Estimates for ideal, clean interfaces

Cmcm ScSi(010) on I4<sub>1</sub>md NbAs(001); surrogate r2SCAN+rVV10; W<sub>sep</sub>: 3 J/m^2
Cmcm CrB(111) on I4/mmm HfH<sub>2</sub>(101); surrogate r2SCAN+rVV10; W<sub>sep</sub>: 3.3 J/m^2
Pm-3m YPt3(111) on Pm-3m Ti3AlN(110); surrogate r2SCAN+rVV10; W<sub>sep</sub>: 4.3 J/m^2
Im-3m W(111) on Pm-3m TmIn<sub>3</sub>(111); surrogate r2SCAN+rVV10; W<sub>sep</sub>: 3 J/m^2
Pnma PtGe(001) on Pm-3m KMgF3(100); surrogate r2SCAN+rVV10 (remark: this method failed a lab check: work of separation); W<sub>sep</sub>: 0.4 J/m^2
interface between Pt<sub>3</sub>Sn(111) and CaSnO<sub>3</sub>(001); surrogate r2SCAN+rVV10 (remark: this method failed a lab check: a work of adhesion's change between two substrates); W<sub>sep</sub>: 1.4 J/m^2
Fm-3m Co(111) on Fd-3m TiW(111) [bcc (111)]; surrogate r2SCAN+rVV10; W<sub>sep</sub>: 4.1 J/m^2
Fm-3m Cu(100) on Pnma SrH<sub>2</sub>(100); surrogate r2SCAN+rVV10 (remark: this method failed a lab check: work of separation); W<sub>sep</sub>: 1.5 J/m^2